Estimates from a network trained on simulations for known or invented materials (not simulated directly)

| Formula | Method | Grain boundary segregation free energy [eV] |
|---|---|---|
| Te in Ti at 500 K | ML-r²SCAN | -0.5 |
| Ir host with K solute at T = 900 K | ML-r²SCAN | -2.1 |
| Al host with Mg solute at T = 700 K | ML-r²SCAN | -0.3 |
| Ti host with O solute at T = 600 K | ML-r²SCAN | -0.1 |
| Ta host with K solute at T = 650 K | ML-r²SCAN | -1.8 |
| Ta host with Be solute at T = 850 K | ML-r²SCAN | -1.8 |
| Tl in Ni at 750 K | ML-r²SCAN | -1.0 |
| Ru host with Co solute at T = 600 K | ML-r²SCAN | -0.3 |
| Au in Cu at 500 K | ML-r²SCAN | -0.3 |
| Al host with Y solute at T = 700 K | ML-r²SCAN | -0.9 |
| Rh host with Y solute at T = 600 K | ML-r²SCAN | -1.2 |
| Al host with Hf solute at T = 500 K | ML-r²SCAN | -0.3 |